Crystal; Symmetry; Functional; Debye temperature of the mean phonon frequency [K]
orthorhombic Sr2AlSbS5; Cmc2_1; ML-r²SCAN; 365
monoclinic Ge3WO6; C2/c; ML-r2SCAN+rVV10; 657
CoGaFeO4; P4122; ML-r2SCAN+U; 697
rhombohedral SrPt2Mg; R-3m; ML-r²SCAN; 252